Machine-learning estimates, not calculations

surrogate r²SCAN+rVV10 predicts that the cubic LaSn3 (111)/hexagonal YCuO2 (10-10) interface (remark: this method failed a lab check: work of separation) has a separation work of 1.05 J/m2.